According to ML-r2SCAN+rVV10, glassy BCaSiAlOx (B:Ca:Si:Al = 41:31:22:6) (remark: a learned potential made the glass) has an average cation coordination number of 4.4.